# A fitted model's guesses for real and hypothetical materials (not calculations)

When ThZnTeS (C2/c) is calculated with ML-DFT-r2SCAN, the predicted minimum vertical band gap in the presence of SOC is 0.56 eV.
When Ba2La2MnTe4S2 (Cmcm) is calculated with ML-r2SCAN+rVV10, the predicted minimum vertical band gap in the presence of SOC is 1.35 eV.
When Ag3TeS3H (R3m) is calculated with ML-DFT-HSE06, the predicted minimum vertical band gap in the presence of SOC is 2.11 eV.
When Ac2SnI2 (R-3m) is calculated with ML-DFT-HSE06, the predicted minimum vertical band gap in the presence of SOC is 0.76 eV.
We ran ML-r2SCAN+rVV10 on K4Au6S5 (P-62c) and found that its predicted minimum vertical band gap in the presence of SOC is 1.73 eV.
We ran ML-DFT-r2SCAN on Ba2UO5 (C2/c) and found that its predicted minimum vertical band gap in the presence of SOC is 1.97 eV.
We ran ML-DFT-r2SCAN on Na2Hg3S4 (Pbca) and found that its predicted minimum vertical band gap in the presence of SOC is 1.79 eV.
When SrSiTeO6 (P312) is calculated with ML-DFT-r2SCAN, the predicted minimum vertical band gap in the presence of SOC is 4.55 eV.
We ran ML-DFT-HSE06 on CsFrTlI3 (P2_1/m) and found that its predicted minimum vertical band gap in the presence of SOC is 3.39 eV.
When Sr2OsH6 (Fm-3m) is calculated with ML-DFT-r2SCAN, the predicted minimum vertical band gap in the presence of SOC is 2.63 eV.
When RbBaZnBr5 (P-31m) is calculated with ML-r2SCAN+rVV10, the predicted minimum vertical band gap in the presence of SOC is 4.03 eV.
When Cs3Cd2Cl2F5 (Immm) is calculated with ML-r2SCAN+rVV10, the predicted minimum vertical band gap in the presence of SOC is 4.28 eV.
We ran ML-r2SCAN+rVV10 on Na2ThPaAgS2Cl8 (I-4) and found that its predicted minimum vertical band gap in the presence of SOC is 1.70 eV.
When Sr3HgGe2Sb6 (P-1) is calculated with ML-DFT-HSE06, the predicted minimum vertical band gap in the presence of SOC is 0.59 eV.
We ran ML-r2SCAN+rVV10 on C15H18INO (P-1) and found that its predicted minimum vertical band gap in the presence of SOC is 3.15 eV.
When ordered Al1.75Ga0.25O3 (C2/c) is calculated with ML-GW (G0W0@r2SCAN), the predicted minimum vertical band gap in the presence of SOC is 8.01 eV.